Q: What does ML-r²SCAN give for Ag2 Li3 Mg5 N5 (F-43m)?
A: The max. coupling kt² is 0.15 %.

Q: What does ML-r²SCAN+rVV10 and r²SCAN give for Ge1 S1 Te3 Zr1 (Cmc2_1)?
A: The max. coupling kt² is 2.12 %.

Q: What does ML-r²SCAN give for NaBeGeP4 (Pmc21)?
A: The max. coupling kt² is 0.68 %.

Task: estimate the ML-r²SCAN+U and HSE06 result for Mn1 O9 P3 Ra1 (P-6c2).
Answer: max. coupling kt² 0.25 %

Task: estimate the ML-r²SCAN+rVV10 and r²SCAN result for In2TeSe2 (I41md).
Answer: max. coupling kt² 0.80 %

Task: estimate the ML-r²SCAN result for ScAl2CON (R3m).
Answer: max. coupling kt² 1.97 %

Q: What does ML-r²SCAN+U and HSE06 give for MgMnTeO6 (Cm)?
A: The max. coupling kt² is 0.45 %.

Task: estimate the ML-r²SCAN+U and HSE06 result for Mn1 O9 Pb1 Si3 (P-6c2).
Answer: max. coupling kt² 0.16 %

Task: estimate the ML-r²SCAN+rVV10 and r²SCAN result for LaInPdS4 (P21).
Answer: max. coupling kt² 1.18 %

Q: What does ML-r²SCAN+rVV10 and r²SCAN give for La1 Mg1 P2 Se6 (R3)?
A: The max. coupling kt² is 0.37 %.

Task: estimate the ML-r²SCAN and HSE06 result for GaCrBiO6 (P42nm).
Answer: max. coupling kt² 0.27 %

Task: estimate the ML-r²SCAN+U and PBEsol+U result for Ca3TiMo2O9 (C2).
Answer: max. coupling kt² 0.62 %

Task: estimate the ML-r²SCAN result for As1 Ba2 Bi1 O6 (Cmc2_1).
Answer: max. coupling kt² 1.23 %

Q: What does ML-r²SCAN give for Cu1 O8 Zn7 (Fdd2)?
A: The max. coupling kt² is 4.11 %.

Task: estimate the ML-r²SCAN result for Au2 Bi2 O2 Se1 Te1 (P4mm).
Answer: max. coupling kt² 1.87 %

Task: estimate the ML-r²SCAN result for La3 O4 P1 (P6_3).
Answer: max. coupling kt² 0.88 %

Q: What does ML-r²SCAN give for Ag1 In1 Mg2 S4 (I-42m)?
A: The max. coupling kt² is 1.66 %.

Task: estimate the ML-r²SCAN+rVV10 and r²SCAN result for B15 Cu16 S32 Tl1 (P-4).
Answer: max. coupling kt² 0.16 %

Task: estimate the ML-r²SCAN+rVV10 and r²SCAN result for Mn4(P2S6)3 (C2).
Answer: max. coupling kt² 0.13 %

Q: What does ML-r²SCAN give for HgZnSeS (P3m1)?
A: The max. coupling kt² is 1.73 %.

Task: estimate the ML-r²SCAN result for Al3 Ba3 O14 Si2 Ta1 (P321).
Answer: max. coupling kt² 1.59 %

Q: What does ML-r²SCAN give for Mg4ZnS5 (Cm)?
A: The max. coupling kt² is 2.78 %.

Task: estimate the ML-r²SCAN result for Cs2 S4 Tl2 Zr1 (P-42_1c).
Answer: max. coupling kt² 0.26 %

Q: What does ML-r²SCAN give for Ba2MgSi2O7 (P-421m)?
A: The max. coupling kt² is 0.00 %.